Machine-learning estimates for known or invented materials:

## V15Fe3BiAs9 (P63/mcm)
ML-r²SCAN results
remark: without LO-TO splitting
highest Γ-point phonon frequency: 336 cm⁻¹

## AlZn₄In₇Ag₈S₂₀ (R3̄m, #166)
ML-r²SCAN results
remark: without LO-TO splitting
highest Γ-point phonon frequency: 370 cm⁻¹

## Ba₂SrAl₂O₆ (R3m, #160)
ML-r²SCAN results
remark: without LO-TO splitting
highest Γ-point phonon frequency: 849 cm⁻¹

## Cu6SbZn12 (R-3)
ML-r²SCAN results
remark: without LO-TO splitting
highest Γ-point phonon frequency: 232 cm⁻¹

## ZnBiF₅ (C2/c, #15)
ML-r²SCAN results
remark: without LO-TO splitting
highest Γ-point phonon frequency: 514 cm⁻¹

## CuCdAlS₃ (C222, #21)
ML-r²SCAN results
remark: without LO-TO splitting
highest Γ-point phonon frequency: 447 cm⁻¹

## Rb₃TaO₄ (Imm2, #44)
ML-r²SCAN results
remark: without LO-TO splitting
highest Γ-point phonon frequency: 813 cm⁻¹

## Ca₁₂Gd₄CrFe₂O₂₇ (I4/m, #87)
ML-r2SCAN+U results
remark: without LO-TO splitting
highest Γ-point phonon frequency: 717 cm⁻¹

## Ag₃NbS₂Se₂ (P1, #1)
ML-r2SCAN+rVV10 results
remark: without LO-TO splitting
highest Γ-point phonon frequency: 397 cm⁻¹

## LiLaTa₂O₇ (P1̄, #2)
ML-r²SCAN results
remark: without LO-TO splitting
highest Γ-point phonon frequency: 898 cm⁻¹

## Cs₃BeF₅ (I4/mcm, #140)
ML-r²SCAN results
remark: without LO-TO splitting
highest Γ-point phonon frequency: 814 cm⁻¹

## Cs4U4Ni8O21 (I4/mmm)
ML-r²SCAN results
remark: without LO-TO splitting
highest Γ-point phonon frequency: 739 cm⁻¹